Formula, Theory, Remark, Result
ZrTe2/SnS2 monolayer junction, ML-r2SCAN+rVV10 with HSE06 band edges, this method failed a lab check, electron barrier 0.28 eV
"B–Al–Ge–O glass (22.6 at.% B, 10.9 at.% Al, 5.4 at.% Ge and 61.1 at.% O)", ML-r²SCAN, a learned potential made the glass, static dielectric constant 4.92